Machine-learning estimates, not calculations

{"formula": "P4/mmm FePt(001) on Fd-3m LaRu2(100)", "xc": "ML-predicted r2SCAN+rVV10", "work of separation [J/m²]": 4.21}
{"formula": "Cs2P3(111)/KBrO3(11-20) junction", "xc": "ML-predicted r2SCAN+rVV10", "work of separation [J/m²]": 0.54}
{"formula": "film of Bi(0001) on rutile-structured RuO2(110)", "xc": "ML-predicted r2SCAN+rVV10", "remark": "this method has passed no lab check, and failed one on pairs that react", "work of separation [J/m²]": 0.91}
{"formula": "La(001) on SiC(11−20) (4H structure)", "xc": "ML-predicted r2SCAN+rVV10", "remark": "this method failed its lab check", "work of separation [J/m²]": 2.86}